A fitted model's guesses for real and hypothetical materials (not first-principles results)

Q: What does ML-r²SCAN+rVV10 give for CsFSe2Zr (001) (P2_1/m) (from the bulk band edges)?
A: The electron affinity is 3.01 eV.

Q: What does ML-r²SCAN give for AgSeTeY (R3m)?
A: The strongest infrared line is 155 cm-1.

Q: What does ML-r²SCAN+rVV10 give for Ba6NiSe5 (C2/m)?
A: The mean sound speed is 2.34 km/s.

Task: estimate the ML-r²SCAN result for InMnY2 (P4/mmm).
Answer: interband ε2 (0.75 eV) 29.1